Surrogate-model predictions

formula  method  remark  work of separation [J/m²]
WC(10-11) [P-6m2] on top of YB2(10-11) [P6/mmm]  ML-estimated r²SCAN+rVV10  -  3.28
SrPd5(10-10) [P6/mmm] on top of HgPo(100) [Fm-3m]  ML-estimated r²SCAN+rVV10  -  2.42
Ag2F(10-10) [P-3m1] on top of CaCrO4(101) [I41/amd]  ML-estimated r²SCAN+rVV10  this method failed a lab check: work of separation  1.09
GaSb(110) [F-43m] on top of NaAlF4(010) [Cmcm]  ML-estimated r²SCAN+rVV10  -  0.2
Mo2C(010) [Pbcn] on top of CaZn2P2(0001) [P-3m1]  ML-estimated r²SCAN+rVV10  this method failed a lab check: work of separation  2.58
TbNiSb(110) [F-43m] on top of MgO(100) [Fm-3m]  ML-estimated r²SCAN+rVV10  -  0.8
MgPd(100) [Pm-3m] on top of HoTe(100) [Fm-3m]  ML-estimated r²SCAN+rVV10  -  2.14
Pm(0001) [P63/mmc] on top of SrMg2N2(0001) [P-3m1]  ML-estimated r²SCAN+rVV10  this method failed a lab check: work of separation  1.88
P63/mmc V2AlC(0001) on Fm-3m Au(110)  ML-estimated r²SCAN+rVV10  -  3.53
ScSb(100) [Fm-3m] on top of Ir3Ge7(110) [Im-3m]  ML-estimated r²SCAN+rVV10  -  1.59
IrGe(001) [Pnma] on top of Ru(10-10) [P63/mmc]  ML-estimated r²SCAN+rVV10  -  4.07
BAs(110) [F-43m] on top of CdS(110) [F-43m]  ML-estimated r²SCAN+rVV10  -  0.75